Approximate values from a learned model for real and hypothetical materials (not simulated directly)

When Mg-site Cr ($\mathrm{Cr_{Mg}}$) in monoclinic MgSO$_4$·H$_2$O in C2/c, No. 15 is calculated with ML-DD-RSH-CAM (remark: further charges may be stable), the transition level above valence band (0/-1) is 8.43 eV.